Machine-learning estimates, not calculations

When the arsenic–lithium complex (As<sub>Si</sub>–Li<sub>i</sub>) in 4H-CSi (P6<sub>3</sub>mc, hexagonal) is calculated with ML-predicted HSE (remark: shallow levels aren't counted), the (0/+2) level relative to the valence band maximum is 2.41 eV.
When the carbon–copper complex (C<sub>O</sub>–Cu<sub>i</sub>) in sapphire (Al<sub>2</sub>O<sub>3</sub>) is calculated with ML-estimated HSE, the pairing energy (> 0 is attractive) for (C<sub>O</sub>-Cu<sub>i</sub>)<sup>••••</sup> from C<sub>O</sub><sup>••</sup> + Cu<sub>i</sub><sup>••</sup> is -0.37 eV.
When the barium–strontium complex (BaHf–SrHf) in monoclinic HfO<sub>2</sub> (P2<sub>1</sub>/c, monoclinic) is calculated with surrogate HSE, the pairing energy (> 0 is attractive) for E<sub>F</sub> = E<sub>v</sub> + E<sub>g</sub>/2 is -0.38 eV.